Learned estimates of DFT results for materials that may not exist.

compound	symmetry	case	method	specific surface energy [J/m^2]
V5S8 (vanadium sulfide)	C2/m	(100) surface	ML-r2SCAN+rVV10	0.65
Ti3ReO (titanium rhenium oxide)	C2/m	(10-1) surface	ML-r²SCAN	2.14